Estimated by a model fitted to DFT

| crystal | symmetry | system | method | result |
|---|---|---|---|---|
| monoclinic HfO2 | #14 | pair made of a substitutional S impurity at the O site and a substitutional Y impurity at the Hf site (SO–YHf) | estimated DFT-HSE06 | binding energy (positive if they attract) (S_O(+2) + Y_Hf(-1) → S_O–Y_Hf(+1)) 0.74 eV |
| 4H-SiC | P63mc | Cl on Si's site next to P on Si's site | ML-estimated DFT-HSE06 | binding energy (positive if they attract) (between neutral defects) 1.55 eV |